Estimated by a model fitted to DFT

According to estimated r²SCAN+rVV10, Sb$_2$TeSe$_2$(0001) (R3m)/RuAl$_2$(001) (Fddd) has a work of separation W$_{sep}$ of 0.95 J m⁻².
According to estimated r²SCAN+rVV10, F-43m NbRuSb(110) on F-43m CdSe(110) has a work of separation W$_{sep}$ of 1.66 J m⁻².
According to estimated r²SCAN+rVV10, Tl(0001) deposited on HfO$_2$(111) (baddeleyite structure) (remark: this method failed a lab check: a work of adhesion's change between two substrates) has a work of separation W$_{sep}$ of 0.5 J m⁻².
At the estimated r²SCAN+rVV10 level, KI(100) (Fm-3m)/Sr$_3$SiO(010) (Pnma) shows a work of separation W$_{sep}$ of 0.47 J m⁻².
At the estimated r²SCAN+rVV10 level, NbAu$_2$(10-11) (P6/mmm)/SmRh(110) (Pm-3m) shows a work of separation W$_{sep}$ of 3.07 J m⁻².
According to estimated r²SCAN+rVV10, YSi$_2$(11-20) (P6/mmm)/PtTe(0001) (R-3m) has a work of separation W$_{sep}$ of 0.86 J m⁻².
According to estimated r²SCAN+rVV10, P-3m1 La2O2S(01-11) on R-3m RbTmS2(10-11) has a work of separation W$_{sep}$ of 0.87 J m⁻².
According to estimated r²SCAN+rVV10, Pbcn CaNb2O6(100) on R-3 CaPtF6(01-12) has a work of separation W$_{sep}$ of 0.76 J m⁻².
At the estimated r²SCAN+rVV10 level, TmTl(111) (Pm-3m)/LuRh$_2$(111) (Fd-3m) shows a work of separation W$_{sep}$ of 3.78 J m⁻².
At the estimated r²SCAN+rVV10 level, RbAgO(110) (I4/mmm)/Ge$_2$Sb$_2$Te$_5$(0001) (P-3m1) shows a work of separation W$_{sep}$ of 0.34 J m⁻².
According to estimated r²SCAN+rVV10, NdZn(110) (Pm-3m)/TaB(001) (Cmcm) has a work of separation W$_{sep}$ of 3.17 J m⁻².
At the estimated r²SCAN+rVV10 level, Cmcm ScGe(111) on Pm-3m YbIn(100) shows a work of separation W$_{sep}$ of 1.79 J m⁻².
According to estimated r²SCAN+rVV10, NiGe(001) (Pnma)/Hf$_3$Te$_2$(001) (I4/mmm) has a work of separation W$_{sep}$ of 0.67 J m⁻².
At the estimated r²SCAN+rVV10 level, Al(111) (Fm-3m)/Ni$_3$Se$_2$(11-20) (R32) shows a work of separation W$_{sep}$ of 3.27 J m⁻².
At the estimated r²SCAN+rVV10 level, Pmc21 AlInN2(010) [wurtzite (10-10)] on I4/mmm RbAgO(110) shows a work of separation W$_{sep}$ of 1.12 J m⁻².
According to estimated r²SCAN+rVV10, Ti(0001) (P6$_3$/mmc)/Ir$_3$Si$_4$(100) (Pnma) has a work of separation W$_{sep}$ of 4.45 J m⁻².
According to estimated r²SCAN+rVV10, YSi$_2$(11-20) (P6/mmm)/MgPd(110) (Pm-3m) has a work of separation W$_{sep}$ of 1.89 J m⁻².
At the estimated r²SCAN+rVV10 level, CaZrO$_3$(100) (Pnma)/Ga$_2$Se$_3$(010) (Cc) shows a work of separation W$_{sep}$ of 1.03 J m⁻².
According to estimated r²SCAN+rVV10, La(001) on NaCl(001) (rock salt structure) (remark: this method failed a lab check: a work of adhesion's change between two substrates) has a work of separation W$_{sep}$ of 0.32 J m⁻².
At the estimated r²SCAN+rVV10 level, Nb$_4$N$_5$(100) (I4/m)/SrF$_2$(111) (Fm-3m) (remark: this method failed a lab check: work of separation) shows a work of separation W$_{sep}$ of 1.24 J m⁻².
According to estimated r²SCAN+rVV10, Ti$_3$Al(0001) (P6$_3$/mmc)/Ba$_3$V$_2$O$_8$(0001) (R-3m) (remark: this method failed a lab check: work of separation) has a work of separation W$_{sep}$ of 1.05 J m⁻².
At the estimated r²SCAN+rVV10 level, Fm-3m Pd(100) on P-3m1 PtSe2(0001) shows a work of separation W$_{sep}$ of 1.81 J m⁻².
According to estimated r²SCAN+rVV10, I-42m Cu2CdSiTe4(103) on P-3m1 MgO2H2(0001) has a work of separation W$_{sep}$ of 0.25 J m⁻².
At the estimated r²SCAN+rVV10 level, P-6m2 ZrTe(11-20) on R-3c InBO3(10-14) (remark: this method failed a lab check: work of separation) shows a work of separation W$_{sep}$ of 1.49 J m⁻².